At the ML-r²SCAN+rVV10 level, amorphous Si77Ni19Sr4 oxide (remark: a learned potential made the glass) shows a formation energy of -2.8 eV atom⁻¹.